Output of a DFT surrogate for possibly hypothetical materials

[ML-r²SCAN] amorphous Si38Sr29Sc27Y6 oxide (remark: a learned potential made the glass): formation energy = -3.33 eV atom⁻¹
[ML-r2SCAN+D3] amorphous Ga8Ge16Si6Se70 (remark: a learned potential made the glass): formation energy = -0.26 eV atom⁻¹
[ML-r²SCAN] (Ta2O5)0.408(SrO)0.338(SiO2)0.254 glass (remark: a learned potential made the glass): formation energy = -3.07 eV atom⁻¹
[ML-r2SCAN+D3] amorphous Ge54As11Sc11S24 (remark: a learned potential made the glass): formation energy = -0.35 eV atom⁻¹
[ML-r2SCAN+D3] Ge15Si33S52 glass (remark: a learned potential made the glass): formation energy = -0.37 eV atom⁻¹
[ML-r2SCAN+D3] Ge21Te16Se63 glass (remark: a learned potential made the glass): formation energy = -0.09 eV atom⁻¹
[ML-r²SCAN] Si0.77Mg0.23O1.265N0.336 glass (remark: a learned potential made the glass): formation energy = -2.46 eV atom⁻¹
[ML-r2SCAN+D3] Sb26Te41Se33 glass (remark: a learned potential made the glass): formation energy = -0.04 eV atom⁻¹